Formula, Method, Remark, Result
"PbTiO3/SrZr0.75Hf0.25O3, strained to Ca0.5Pb0.5HfO3 (001)", an ML model of a dielectric-dependent hybrid+SOC, this method failed a lab check, barrier height for electrons going from PbTiO3 to SrZr0.75Hf0.25O3 2.15 eV
β-Al1.5Ga0.5O3/β-Ga2O3 on β-In0.25Ga1.75O3(001), an ML model of a dielectric-dependent hybrid+SOC, this method failed a lab check, barrier height for electrons going from β-Al1.5Ga0.5O3 to β-Ga2O3 -1.23 eV
"β-In0.5Ga1.5O3/β-Al1.25In0.5Ga0.25O3, strained to β-Al0.25In0.25Ga1.5O3 (−201)", an ML model of a dielectric-dependent hybrid+SOC, this method failed a lab check, barrier height for electrons going from β-In0.5Ga1.5O3 to β-Al1.25In0.5Ga0.25O3 0.77 eV
"β-Ga2O3/β-Al1.25Ga0.75O3, strained to β-Al0.5Ga1.5O3 (001)", an ML model of a dielectric-dependent hybrid+SOC, this method failed a lab check, barrier height for electrons going from β-Ga2O3 to β-Al1.25Ga0.75O3 1.14 eV
"Ba0.5Sr0.5TiO3/KNb0.5Sb0.5O3, strained to LaInO3 (001)", an ML model of a dielectric-dependent hybrid+SOC, this method failed a lab check, barrier height for electrons going from Ba0.5Sr0.5TiO3 to KNb0.5Sb0.5O3 0.30 eV
Sr0.5Ca0.5Zr0.5Ti0.5O3/K0.5Ag0.5Ta0.25Nb0.75O3 on SrTiO3(001), an ML model of a dielectric-dependent hybrid+SOC, this method failed a lab check, barrier height for electrons going from Sr0.5Ca0.5Zr0.5Ti0.5O3 to K0.5Ag0.5Ta0.25Nb0.75O3 -1.36 eV
"Ba0.5Sr0.5Hf0.25Sn0.75O3/AgNbO3, strained to PbTiO3 (001)", an ML model of a dielectric-dependent hybrid+SOC, this method failed a lab check, barrier height for electrons going from Ba0.5Sr0.5Hf0.25Sn0.75O3 to AgNbO3 -1.79 eV
"β-Al1.25In0.5Ga0.25O3/β-Al1.5Ga0.5O3, strained to β-Ga2O3 (−201)", an ML model of a dielectric-dependent hybrid+SOC, this method failed a lab check, barrier height for electrons going from β-Al1.25In0.5Ga0.25O3 to β-Al1.5Ga0.5O3 0.58 eV
"LaYO3/CaSnO3, strained to GdScO3 (001)", an ML model of a dielectric-dependent hybrid+SOC, this method failed a lab check, barrier height for electrons going from LaYO3 to CaSnO3 -2.92 eV
"β-AlGaO3/β-Al1.5Ga0.5O3, strained to β-Ga2O3 (−201)", an ML model of a dielectric-dependent hybrid+SOC, this method failed a lab check, barrier height for electrons going from β-AlGaO3 to β-Al1.5Ga0.5O3 0.38 eV
Sr0.5Pb0.5TiO3/KNbO3 on LaInO3(001), an ML model of a dielectric-dependent hybrid+SOC, this method failed a lab check, barrier height for electrons going from Sr0.5Pb0.5TiO3 to KNbO3 -0.52 eV
"La0.5Bi0.5Al0.75Sc0.25O3/K0.5Ag0.5Ta0.25Sb0.75O3, strained to NaNbO3 (001)", an ML model of a dielectric-dependent hybrid+SOC, this method failed a lab check, barrier height for electrons going from La0.5Bi0.5Al0.75Sc0.25O3 to K0.5Ag0.5Ta0.25Sb0.75O3 -1.72 eV